A fitted model's guesses for materials that may not exist.

ML-DFT-HSE06 run on Ca₅Cd₃O₈ [R3̄m, rhombohedral], (0001) slab, from the bulk band edges finished: E_vac − E_VBM = 5.6 eV
ML-DFT-r2SCAN run on Sr₂CaF₆ [P3̄m1, trigonal], (011̄2) slab, from the bulk band edges finished: E_vac − E_VBM = 8.1 eV